Provenance: each value below was estimated by a machine-learned model emulating the named method, and none was calculated or measured. Some random noise has been added.

This section concerns a defect pair in Cu2O with the Cl-on-O substitution next to Cr at an interstitial site, whose binding energy (neutral pair relative to its separate neutral parts, positive if bound) in ML-estimated HSE06 is about 1.0 eV.
In the ML-estimated HSE06 description of Cl at a site normally held by O directly beside a single O interstitial in ZrO2 (P21/c) (remark: all defects neutral), the defect-defect binding energy is about 3.12 eV.
The ML-estimated HSE06 result for the neutral-state binding energy of cubic BN containing interstitial Pt and Mn at a site normally held by B as nearest neighbours is 3.3 eV.
The ML-estimated HSE06 prediction for the neutral-pair binding energy (positive when the pair is more stable than its separate neutral parts) of rhombohedral LaAlO3 with a vacancy left by a missing Al atom sitting right next to the Bi_La substitutional defect is 3.3 eV.
The short answer is that the ML-estimated HSE06 pair binding energy for ZnSe (F-43m) with the W_i defect sitting right next to Hf substituting for Zn (remark: all defects neutral) is about 1.3 eV.
ML-estimated HSE06 binding energy (energy released when two neutral defects form a neutral pair) for an extra Zr atom between lattice sites and C on the B sublattice in adjacent positions in the zinc-blende BAs lattice: 0.90 eV.
The entry for P at a site normally held by Te immediately neighbouring vanadium occupying one Cd site in zinc-blende CdTe records the ML-estimated HSE06 neutral-pair binding energy as 1.8 eV.
For a complex of the Al_i defect and a single Mn interstitial at nearest-neighbour separation in hexagonal La2O3, the binding energy (cost of moving the two defects far apart, all species neutral) at the ML-estimated HSE06 level of theory is 0.97 eV.
The ML-estimated HSE06 value of the neutral-state binding energy for CaF2 containing substitutional Pt on the Ca site and an extra N atom between lattice sites as nearest neighbours is 7.1 eV.
With exchange and correlation described by ML-estimated HSE06, the neutral binding energy (referenced to the two isolated neutral defects, positive if pairing is favoured) for a defect pair in α-quartz SiO2 with substitutional Ge on the Si site next to the Cu interstitial is 0.7 eV.
Note on the Cr-on-Ga substitution in the first coordination shell of the Au interstitial in wurtzite GaN: pair dissociation energy (energy needed to split the neutral pair into isolated neutral defects) with ML-estimated HSE06 is 0.6 eV.
The ML-estimated HSE06 prediction for the binding energy (separated minus paired, all defects neutral) of a single Ru atom replacing La directly beside substitutional Se on the O site in LaAlO3 (R-3c) is 2.1 eV.
Using ML-estimated HSE06, we find that the neutral-state binding energy for the C_O substitutional defect as a nearest neighbour of interstitial vanadium in quartz-type GeO2 is 5.8 eV.
Within the ML-estimated HSE06 approximation, the neutral-pair binding energy for Bi substituting for O as a nearest neighbour of the Au interstitial in ZnO (P63mc) takes the value about 0.4 eV.
For La on the Cd sublattice immediately neighbouring the C-on-Te substitution in CdTe (F-43m), we find the ML-estimated HSE06 pair binding energy (neutral charge states, negative if unbound) to be 1.8 eV.
We consider fluorite CeO2 with the Mo interstitial sitting right next to an empty Ce lattice site, for which the ML-estimated HSE06 pair binding energy (energy of the isolated neutral defects minus that of the neutral pair) is 6.94 eV.
ML-estimated HSE06 puts the binding energy for one N atom in an interstitial position adjacent to Se occupying one O site in rutile TiO2 (remark: all defects neutral) at about 1.88 eV.
[ML-estimated HSE06] The neutral-pair binding energy for Mg substituting for Y with Co at an interstitial site as its nearest neighbour in Y2O3 is 5.0 eV.
